Estimates, from a fitted model

# ML-estimated bulk modulus B [GPa]; ML-estimated linear thermal expansion coefficient [10⁻⁶/K]; ML-estimated formation enthalpy [eV/atom]
B5CeClO11 is 56 9.7 -2.56
Y₂Pd₁₂P₇ is 152 13.7 -0.79
Sm1.5B0.5Ir2O7 is 192 6.9 -2.14
EuNbCl7 is 18.8 23.5 -1.90
CrSeO4 is 65 11.6 -1.47
KSr₃HI₆O₁₉ is 35.9 27.4 -1.22
O₀.₁₅Kr₀.₈₅ is 6.9 43.1 -0.20
La2NiCrO6 is 155 11.4 -2.89
NdSc0.92In0.08O3 is 172 8.5 -3.81
TaNiC is 264 7.8 -0.43
NiN₂ [Pa3̄, cubic] is 227 8.7 0.22
C₄S₅ is 10.7 25.5 0.33
YCl₀.₇₅Br₀.₂₅O is 59 16.2 -3.48
Ti₂N₂O is 197 7.2 -2.05
CeVAs₃ [Pbcm, orthorhombic] is 98 13.2 -0.91
HgS0.27Se0.73 is 56 7.1 -0.23